These calculated values have been blurred a little, so none is exact.

[approximate r²SCAN+rVV10 with HSE06 band edges] The valence offset (film less substrate) for a film of lanthanum oxybromide (001) (P4/nmm) on lutetium oxide (110) (Ia3̄) is about -1.64 eV.
At the approximate r²SCAN+rVV10 with HSE06 band edges level, the valence offset (film less substrate) for a film of molybdenum disulfide (0001) (R3m) on NaInS₂ (101̄4) (R3̄m) is 0.13 eV.
The approximate r²SCAN+rVV10 with HSE06 band edges functional places the valence offset (film less substrate) for a film of ZrCoBi (110) (F4̄3m) on gallium antimonide (110) (F4̄3m) at about -0.2 eV.
Evaluating the valence offset (film less substrate) for a film of zinc orthostannate (001) (Imma) [spinel (100)] on molybdenum trioxide (100) (Pnma) with approximate r²SCAN+rVV10 with HSE06 band edges gives 1.8 eV.
Note that the approximate r²SCAN+rVV10 with HSE06 band edges valence offset (film less substrate) for F-43m VFeSb(110) on I4mm BaSrTi2O6(100) [perovskite (110)] is about 2.3 eV.
We report the approximate r²SCAN+rVV10 with HSE06 band edges valence offset (film less substrate) for I41/a BaWO4(001) on P21/c ZnAs2(100) as about -4.11 eV.
Our approximate r²SCAN+rVV10 with HSE06 band edges estimate of the valence offset (film less substrate) for a film of barium zinc fluoride (010) (Cmc2₁) on CuScS₂ (112̄0) (P3m1) is about -5.3 eV.
The approximate r²SCAN+rVV10 with HSE06 band edges data give the valence offset (film less substrate) for P2/c ScTaO4(110) on Ia-3 Dy2O3(110) (remark: 4f levels left out) as -0.09 eV.
If approximate r²SCAN+rVV10 with HSE06 band edges is used for a film of germanium (110) (Fd3̄m) on titanium cobalt antimonide (110) (F4̄3m), the resulting valence offset (film less substrate) is about 0.56 eV.
The table lists the approximate r²SCAN+rVV10 with HSE06 band edges valence offset (film less substrate) for a film of iron trigallide (111) (P4₂/mnm) on magnesium tetraboride (100) (Pnma) as -1.00 eV.
Question: For a film of gallium(II) sulfide (0001) (P6₃/mmc) on KAgO (110) (I4/mmm), what is the valence offset (film less substrate) in approximate r²SCAN+rVV10 with HSE06 band edges? Answer: about -1.21 eV.
The approximate r²SCAN+rVV10 with HSE06 band edges number for the valence offset (film less substrate) of a film of lanthanum indate (110) (Pnma) on InGaO₃ (0001) (P6₃/mmc) is 0.28 eV.
Approximate r²SCAN+rVV10 with HSE06 band edges predicts the valence offset (film less substrate) for a film of beryllium silicon nitride (100) (Pna2₁) on zirconium silicate (110) (I4₁/amd) to be 3.5 eV.
With exchange and correlation described by approximate r²SCAN+rVV10 with HSE06 band edges, the valence offset (film less substrate) for a film of tellurium trioxide (011̄2) (R3̄c) on gallium phosphide (110) (F4̄3m) is about -2.4 eV.
